Machine-learning estimates for known or invented materials (not simulated directly):

ML-r2SCAN meta-GGA gives trigonal Tl₂MoO₆ (P321, No. 150) a static dielectric constant κ of 38.2. ML-r2SCAN with HSE06 band edges predicts that the Ge(111)–La₂Ni₃ interface (remark: this method failed a lab check) has an n-type barrier height of 0.49 eV. ML-HSE06 hybrid DFT gives amorphous Al56Si28Sc16 oxynitride with 25% N (remark: a learned potential made the glass) an estimated band gap Eg including band-tail states of 4.31 eV. ML-r2SCAN+rVV10 predicts that Ti(0001) bonded to B-terminated CuAl2-type W₂B(001) (remark: this method failed a lab check) has a work of separation W_sep of 5.63 J/m^2. ML-DD-RSH-CAM gives Mg on Y's site in YSc3Se6 (P21/m) (remark: further charges may be stable) a (0/−) thermodynamic transition level above the valence band edge of 0.00 eV. an ML model of a dielectric-dependent hybrid+SOC gives the KTaO₃/BiIn₀.₂₅Sc₀.₇₅O₃ heterojunction on SrTiO₃(001) (remark: this method failed a lab check) a valence band discontinuity ΔEv (positive if higher in KTaO₃) of -1.15 eV. ML-r2SCAN with HSE06's shift predicts that a-Pb₀.₆Hf₀.₂₆Ta₀.₁₄O₁.₄₇ (remark: a learned potential made the glass; this method failed a lab check) has an estimated Tauc optical gap of 3.17 eV. ML-r2SCAN+rVV10 with HSE06 band edges gives orthorhombic PbCl₂(001) contacted by orthorhombic NbB(010) (remark: this method failed a lab check) an n-type barrier height of 0.73 eV.